Machine-learning estimates, not calculations

| compound | theory | remark | interfacial work of separation [J/m^2] |
|---|---|---|---|
| P4/mmm CoPt(001) on R-3m Sr2NI(10-14) | ML-r2SCAN+rVV10 | this method failed a lab check: work of separation | 1.19 |
| I41/amd YSi2(101) on Pm-3m ScPd3(100) | ML-r2SCAN+rVV10 | - | 3.43 |
| Pt (100) (Fm-3m) on top of CrO2 (100) (P42/mnm) | ML-r2SCAN+rVV10 | - | 1.73 |
| Sc2C (0001) (P-3m1) on top of NiTe2 (0001) (P-3m1) | ML-r2SCAN+rVV10 | - | 2.43 |
| I4/mmm Y2BiO2(001) on I-42d MgSiAs2(001) | ML-r2SCAN+rVV10 | this method failed a lab check: work of separation | 2.26 |
| Pm-3m UO3(100) on Pm-3m ScF3(110) | ML-r2SCAN+rVV10 | - | 1.15 |
| Fd-3m ScNi2(111) on Pnma Sb2Se3(100) | ML-r2SCAN+rVV10 | this method failed a lab check: work of separation | 2.79 |
| CaTe (100) (Fm-3m) on top of ScPO4 (110) (I41/amd) | ML-r2SCAN+rVV10 | - | 0.42 |
| Cu2CdSiSe4 (010) (Pmn21) on top of Bi2O2Se (101) (I4/mmm) | ML-r2SCAN+rVV10 | - | 0.39 |
| Xe (100) (Fm-3m) on top of BeO (11-20) (P63mc) | ML-r2SCAN+rVV10 | - | 0.16 |
| AgScO2 (11-20) (R-3m) on top of Rb2PtS2 (011) (Immm) | ML-r2SCAN+rVV10 | - | 0.56 |
| P63/mmc LiO(11-20) on Pnma LaCrO3(100) | ML-r2SCAN+rVV10 | - | 2.08 |
| P63/mmc Hf2S(0001) on P3121 AlPO4(0001) | ML-r2SCAN+rVV10 | this method failed a lab check: work of separation | 2.24 |
| IrGe (001) (Pnma) on top of HfGe2 (001) (Cmcm) | ML-r2SCAN+rVV10 | - | 2.36 |
| MgAg (110) (Pm-3m) on top of CaBr2 (010) (Pnnm) | ML-r2SCAN+rVV10 | this method failed a lab check: work of separation | 0.3 |
| TmIn3 (110) (Pm-3m) on top of GaN (110) (F-43m) | ML-r2SCAN+rVV10 | this method failed a lab check: work of separation | 2.14 |
| RhTe (10-10) (P63/mmc) on top of CaSnO3 (100) (Pnma) | ML-r2SCAN+rVV10 | this method failed a lab check: work of separation | 0.56 |
| P63/mmc Li3P(0001) on Fm-3m Na2Se(111) | ML-r2SCAN+rVV10 | - | 0.46 |
| Lu (0001) (P63/mmc) on top of MoP (10-10) (P-6m2) | ML-r2SCAN+rVV10 | - | 4.21 |
| HfSe2 (0001) (P-3m1) on top of Cd2GeAs4 (100) (Pnma) | ML-r2SCAN+rVV10 | - | 0.36 |
| film of Ce (111) on LaGaO3 (120) (orthorhombic perovskite type) | ML-r2SCAN+rVV10 | this method failed a lab check: a work of adhesion's change between two substrates | 2.47 |
| Zr3O (0001) (R-3c) on top of Mn5Ge3 (10-10) (P63/mcm) | ML-r2SCAN+rVV10 | - | 3.4 |
| Li2CeP2 (0001) (P-3m1) on top of CdS (111)A (F-43m) | ML-r2SCAN+rVV10 | - | 0.95 |
| InGaP2 (100) (P-4m2) [zincblende (110)] on top of WSe2 (0001) (P63/mmc) | ML-r2SCAN+rVV10 | - | 0.3 |